Surrogate-model predictions

With estimated HSE06, we obtain for an empty O lattice site and an extra K atom between lattice sites on neighbouring sites in wurtzite ZnO a binding energy, neutral complex from neutral partners of 0.17 eV.
Calculations on the Ag_Sn-Zn_Sn pair in rutile SnO2 with estimated HSE06 yield a complex binding energy for total charge -3 of -0.04 eV.
Calculations on the nearest-neighbour configuration of a single Na interstitial and substitutional Zr on the Al site in wurtzite AlN (P63mc) with ML-HSE06 yield a binding energy of the 0 complex of 1.17 eV.
With surrogate HSE06, we obtain for Te substituting for O as a nearest neighbour of N substituting for O in hafnon, HfSiO4 a binding energy (positive if they attract) (between neutral defects) of 0.74 eV.
With ML-predicted HSE06, we obtain for a vacancy left by a missing P atom next to the Ga-on-In substitution in ZB InP a binding energy of the -1 complex of -0.01 eV.
Calculations on Cd substituting for Hf paired with the Ba-on-Hf substitution at nearest-neighbour distance in monoclinic HfO2 with surrogate HSE06 yield a complex binding energy for total charge 0 of 1.32 eV.
With surrogate HSE06, we obtain for substitutional B on the Be sublattice paired with a Zn atom occupying a Be site in α-BeO a fixed-charge binding energy for B_Be(-3) + Zn_Be(0) → B_Be–Zn_Be(-3) of 0.9 eV.
With ML-estimated HSE06, we obtain for As at a site normally held by C in the first coordination shell of O on the C sublattice in 4H-SiC a binding energy, neutral complex from neutral partners of 1.06 eV.
Calculations on the first-neighbour pair formed by the Li interstitial and the Co interstitial in diamond-cubic Ge with surrogate HSE06 yield a defect-pair binding energy for Co_i(+1) + Li_i(+1) → Co_i–Li_i(+2) of -0.18 eV.
Calculations on the nearest-neighbour pair of one Pd atom in place of a host Si atom and N at a site normally held by Si in diamond cubic Si (Fd-3m) with ML-HSE06 yield a complex binding energy for total charge 0 of 1.55 eV.
With ML-predicted HSE06, we obtain for the H interstitial in the first coordination shell of Al substituting for Ce in fluorite CeO2 a complex binding energy for total charge 0 of 0.9 eV.
With ML-predicted HSE06, we obtain for beryllium on the hafnium site next to tungsten replacing a zirconium atom in HfZrO4 (Pc) (an ordered alloy) a pair binding energy at total charge +3 of 0.31 eV.
With ML-estimated HSE06, we obtain for a complex of a C_N substitution and I in place of one N atom in h-BN an energy gain upon C_N(-1) + I_N(+2) → C_N–I_N(+1) of 2.29 eV.
Calculations on Cd on Y's site next to Mg on Y's site in cubic Y2O3 (Ia-3) with ML-predicted HSE06 yield an equilibrium binding energy at the conduction band's bottom of -0.45 eV.
With ML-estimated HSE06, we obtain for the Ge_Si-Mn_Si complex in beta-Si3N4 a pair binding energy at total charge -4 of -1.37 eV.
Calculations on the Ge_La-Cr_i complex in hexagonal La2O3 with ML-predicted HSE06 yield a binding energy (positive if they attract) (Fermi level at mid-gap) of 0.75 eV.
With ML-estimated HSE06, we obtain for substitutional Te on the O sublattice paired with a C_i interstitial in rutile GeO2 a binding energy evaluated at the valence band's top of -2.4 eV.
Calculations on a complex of the Li_i defect and As occupying one Mg site at nearest-neighbour separation in MgO (Fm-3m) with surrogate HSE06 yield a binding energy (positive if they attract) (Fermi level at mid-gap) of -0.12 eV.
Calculations on a nearest-neighbor pair of chlorine substituting for nitrogen and cadmium on the gallium site in wurtzite GaN with estimated HSE06 yield a binding energy at E_F = the conduction band's bottom of 1.06 eV.
Calculations on Ag on Al's site next to La on Al's site in sapphire (Al2O3) with ML-HSE06 yield a binding energy of the -1 complex of 0.54 eV.
Calculations on a pair made of a boron dopant on a germanium site and a vanadium dopant on a silicon site in zinc-blende SiGe (an ordered alloy) with ML-estimated HSE06 hybrid DFT yield a binding energy of the complex (positive means attraction) for Fermi level at the conduction band minimum of -0.31 eV.
With ML-estimated HSE06, we obtain for a complex of Mo occupying one Zr site and N on the O sublattice at nearest-neighbour separation in m-ZrO2 an energy released by the reaction Mo_Zr(+1) + N_O(-1) → Mo_Zr–N_O(0) of 0.71 eV.
With ML-estimated HSE06, we obtain for an Y atom occupying a Ti site beside substitutional Sc on the Ti sublattice in anatase TiO2 a binding energy for all-neutral constituents of 0.45 eV.
With ML-predicted HSE06, we obtain for a nearest-neighbor pair of sodium in place of one indium atom and a Cd_In substitution in bixbyite In2O3 (Ia-3) a binding energy evaluated at mid-gap of -0.06 eV.